Q: What does ML-r²SCAN give for the (110) face of ordered Al0.5Ga0.5Sb [I-42d]?
A: The VBM depth below vacuum is 4.91 eV.